Estimates, from a fitted model

Columns: ML-estimated modulus of compression [GPa]; ML-estimated atomic volume [Å³ per atom]; ML-estimated melting point T_m [kelvin]; ML-estimated enthalpy of formation ΔH_f [eV/atom]; ML-estimated Debye temperature [K]
As1 Cu1 F1 Zn1 80 14.76 980 -1.0 245
Sm1 Ti1 53 25.2 1400 -0.01 214
In1 Mo1 Ta1 (Im-3m) 174 17.95 2000 -0.07 308
Ag1 Ba1 F7 Zn2 67 13.75 1000 -2.8 294
Ni1 O4 Os2 215 10.69 1600 -1.0 347
Ni3 Te3 V4 75 16.74 1400 -0.34 248
Bi3 Eu1 Pt1 61 27.9 1000 -0.60 135
GaAg2O4 113 11.81 1100 -0.79 337
Cd1 W1 150 18.09 1700 0.29 279
In0.05Ga0.95Sb 55 28.8 920 -0.21 265
Zn0.88Be0.12Te (F-43m) 53 27.4 1400 -0.58 230
Be1 Ga2 S4 62 19.17 1400 -1.0 384
Ag3 Al1 O13 P4 74 12.72 990 -2.2 384
As2 Li6 O10 W1 62 10.77 1100 -2.2 442
Cr4GeO8 (C2/m) 199 10.21 2200 -2.3 634
Cr1.46Ga0.54O3 223 9.83 2300 -2.4 650